Surrogate-model predictions

hexagonal ScAl3C3(0001)/hexagonal BN(0001); ML-estimated r2SCAN+rVV10; work of separation 0.63 J/m²
tetragonal Nb5Si3(100)/Chevrel-phase Mo3Te4(10-11); ML-estimated r2SCAN+rVV10; work of separation 1.96 J/m²
cubic RbBr(100)/orthorhombic MgGeN2(010); ML-estimated r2SCAN+rVV10; work of separation 0.35 J/m²
bcc V(100)/rhombohedral Bi2GeTe4(0001); ML-estimated r2SCAN+rVV10 (remark: this method failed a lab check: work of separation); work of separation 2.35 J/m²
rhombohedral BaGeF6(11-20)/orthorhombic CaBr2(100); ML-estimated r2SCAN+rVV10; work of separation 0.37 J/m²
tetragonal Zr2Si(101)/tetragonal K2UO4(001); ML-estimated r2SCAN+rVV10 (remark: this method failed a lab check: work of separation); work of separation 1.49 J/m²
Nb-terminated NbB2(0001)/CuAu(101) interface; ML-estimated r2SCAN+rVV10 (remark: this method has passed no lab check, and failed one on pairs that react); work of separation 4.02 J/m²
monoclinic NbSe3(001)/orthorhombic Sr2SnS4(100); ML-estimated r2SCAN+rVV10 (remark: this method failed a lab check: work of separation); work of separation 0.38 J/m²
Fm-3m Pd(111) on Fm-3m Rb2Se(111); ML-estimated r2SCAN+rVV10 (remark: this method failed a lab check: work of separation); work of separation 0.93 J/m²
Fm-3m PtIn2(110) on Pm-3m NiAl(110); ML-estimated r2SCAN+rVV10; work of separation 2.28 J/m²
hexagonal Ru(0001)/cubic ZrN(100); ML-estimated r2SCAN+rVV10; work of separation 3.15 J/m²
Ca(111) on CoSi(110) (FeSi structure); ML-estimated r2SCAN+rVV10 (remark: this method has passed no lab check, and failed one on pairs that react); work of separation 2.45 J/m²